Estimates for ideal, clean interfaces

Within ML-predicted r2SCAN+rVV10, Cmcm SnSe(010) on P63/mmc WS2(0001) is found to have an interface separation energy of 0.4 J/m².
I4/mmm Ba4Sb2O(001) on Fd-3m Si(110) was studied in ML-predicted r2SCAN+rVV10, where its interface separation energy equals 0.97 J/m².
a RuB2(110) [Pmmn]/Zr3Al3C5(0001) [P6_3/mmc] stack was studied in ML-predicted r2SCAN+rVV10, where its interface separation energy equals 2.84 J/m².
Cr(110)/KBr(001) was studied in ML-predicted r2SCAN+rVV10 (remark: this method failed a lab check: a work of adhesion's change between two substrates), where its work of interfacial separation per unit area equals 0.33 J/m².
Within ML-predicted r2SCAN+rVV10, CuZn(110)/MgWO4(010) (remark: this method failed a lab check: a work of adhesion's change between two substrates) is found to have a work of interfacial separation per unit area of 0.54 J/m².
Within ML-predicted r2SCAN+rVV10, P-6m2 LiPd(0001) on I4/mcm CsN3(110) (remark: this method failed a lab check: work of separation) is found to have an interface separation energy of 0.27 J/m².
Within ML-predicted r2SCAN+rVV10, a Ti2AlC(0001) [P6_3/mmc]/PrMg2(100) [Fd-3m] stack is found to have an interface separation energy of 2.7 J/m².
Pt(001)/MgTiO3(10−14) was studied in ML-predicted r2SCAN+rVV10 (remark: this method failed a lab check: a work of adhesion's change between two substrates), where its work of interfacial separation per unit area equals 1.19 J/m².